Source of all values: a machine-learned model estimating the named method's output, not calculations or measurements. Some random noise has been added.

Density functional theory with ML-r2SCAN+rVV10 puts the work of adhesion (energy per area to part the interface into relaxed surfaces, leaving the impurity where the energy is lower) for Au(111) on NbN(001) (rock salt structure) with Mn impurities at 1.1e15 cm⁻² between them (remark: this method has passed no lab check, and failed one on pairs that react) at 4.0 J/m².
Within the ML-r2SCAN approximation, the relaxed work of separation (impurity left on the energetically preferred surface) for Ni(001) on PdCoO2(01-12) (delafossite structure) with Si impurities at 1.1e15 cm⁻² trapped beneath the film (remark: not checked against measurements) takes the value about 2.66 J/m².
For the Cu(001)-on-Ta-ended aluminium diboride-type TaB2(0001) interface carrying O at a coverage of 0.50 ML (remark: not checked against measurements), the relaxed separation work (lower of the values for leaving the impurity on the film or on the substrate) at the ML-r2SCAN level of theory is 1.5 J/m2.
The ML-r2SCAN relaxed work of separation (impurity left on the energetically preferred surface) for the Ag(111)/Nb2O5(111) (B-type pentoxide structure) boundary decorated with N at an areal density of 3.0 nm^-2 (remark: not checked against measurements) is about 0.67 J/m2.
With ML-r2SCAN, the separation energy per unit area (after relaxation, impurity kept on the side that minimizes the energy) for the Bi(0001)/orthorhombic perovskite-type LaScO3(010) interface after the addition of Cl at 7.6 atoms per nm² (remark: not checked against measurements) is 1.4 J/m².
Next is Ta(110) on wurtzite-type BeO(11-20) with P at a coverage of 0.69 ML between them (remark: not checked against measurements), where ML-r2SCAN puts the film-substrate work of separation (including relaxation, with the impurity remaining on the surface where it is more stable) at about 0.10 J/m².
Q: What is the ML-r2SCAN relaxed work of separation for the Ga(010)/FeSi-type CoSi(001) stack with 4.2 H atoms per square nanometre between the layers (remark: not checked against measurements)? A: about 1.7 J/m2.
Question: For Mo(110)/VB(101) (CrB structure) with an amount of Cr equivalent to 0.15 ML between film and substrate (remark: not checked against measurements), what is the interfacial work of separation (both surfaces relaxed, impurity retained by the one that binds it more strongly) in ML-r2SCAN? Answer: 4.60 J/m2.
For Rh(001) in contact with β-gallia-type Ga2O3(100) across an interface containing 2.8 atoms of S per square nanometre (remark: not checked against measurements), we find the ML-r2SCAN relaxed interfacial work of separation to be 0.10 J/m².
Note on Cu(111) on RhSi(001) (FeSi structure) with 10.3 atoms of H per square nanometre where the two meet (remark: this method has passed no lab check, and failed one on pairs that react): relaxed work of separation with ML-r2SCAN+rVV10 is 1.8 J/m2.
Estimated relaxed work of separation (impurity left on the energetically preferred surface) for the interface between Nb(110) and ZrO2(210) (polar orthorhombic hafnia structure) containing F at 0.40 monolayer coverage (remark: not checked against measurements) (ML-r2SCAN): 1.25 J/m2.
Note that the ML-r2SCAN relaxed interfacial work of separation for Ag(001)/Ta-ended TaN(0001) (ε-TaN structure) with 6.0 atoms/nm² of Ti between film and substrate (remark: not checked against measurements) is 2.9 J/m2.
Using ML-r2SCAN+rVV10, we find that the work of separation (relaxed separated slabs minus the joined interface, per unit area, with the impurity on its preferred side) for Ba(110) deposited over Cl at a coverage of 1.38 ML on TaN-ended Ta2N(10-11) (ε-Fe2N structure) (remark: this method has passed no lab check, and failed one on pairs that react) is 0.98 J/m2.
